Estimates for ideal, clean interfaces

ML-r2SCAN+rVV10 run on Fm-3m LaSe(100) on Immm V3B4(110) finished: work of separation = 2.21 J/m²
ML-r2SCAN+rVV10 run on cubic Ir(100) on cubic NaCl(100) (remark: this method failed a lab check: work of separation) finished: work of separation = 0.6 J/m²
ML-r2SCAN+rVV10 run on Fm-3m HfB12(111) on Fd-3m LuIr2(111) finished: work of separation = 6.03 J/m²
ML-r2SCAN+rVV10 run on Im-3m Na(100) on C2/m Nb2Se(001) finished: work of separation = 0.62 J/m²
ML-r2SCAN+rVV10 run on orthorhombic PdSi(011) on tetragonal TiSb2(101) finished: work of separation = 1.69 J/m²
ML-r2SCAN+rVV10 run on P-3m1 Ag2F(10-10) on I-42d AgAlTe2(101) (remark: this method failed a lab check: work of separation) finished: work of separation = 1.42 J/m²
ML-r2SCAN+rVV10 run on cubic LuRh2(111) on hexagonal Ti2InN(0001) finished: work of separation = 5.43 J/m²
ML-r2SCAN+rVV10 run on I4/mmm In(110) on Fd-3m Fe3O4(110) finished: work of separation = 0.97 J/m²